These notes report only estimates from a machine-learned model of what the named methods would give, not calculations or measurements. Some random noise has been added.

Next is the complex formed by a substitutional vanadium dopant and vanadium in an interstitial position in α-germanium, where ML-predicted HSE puts the Eb (neutral defects, isolated defects minus complex) at about 2.2 eV.
ML-predicted HSE predicts the interstitial-to-cluster binding energy for diamond cubic elemental silicon containing the Zr interstitial attached to the dopant-decorated vacancy Sb2V (remark: all defects neutral) to be 2.5 eV.
[ML-predicted HSE] The binding energy (positive if they attract) (between neutral defects) for a defect pair of a F interstitial and a Mo interstitial (F_i–Mo_i) in diamond-cubic germanium (Fd-3m) is 1.45 eV.
Q: What is the ML-predicted HSE interstitial trapping energy for Mn at an interstitial site attached to a dopant-vacancy complex of composition Ga4V in diamond cubic Si (remark: all defects neutral)? A: 2.0 eV.
